Machine-learning estimates, not calculations

{"formula": "Pd(001) in contact with OsB2(210) (ruthenium diboride type)", "xc": "ML-predicted r2SCAN+rVV10", "remark": "this method has passed no lab check, and failed one on pairs that react", "W_sep [J m-2]": 3.7}
{"formula": "cubic ScSb(100)/cubic AlAs(110)", "xc": "ML-predicted r2SCAN+rVV10", "remark": "this method failed a lab check: work of separation", "W_sep [J m-2]": 0.6}
{"formula": "cubic ZnTe(110)/cubic GaP(110)", "xc": "ML-predicted r2SCAN+rVV10", "W_sep [J m-2]": 0.5}
{"formula": "Fd-3m ZrW2(100) on P-43m Cu3TaSe4(100)", "xc": "ML-predicted r2SCAN+rVV10", "remark": "this method failed a lab check: work of separation", "W_sep [J m-2]": 2.2}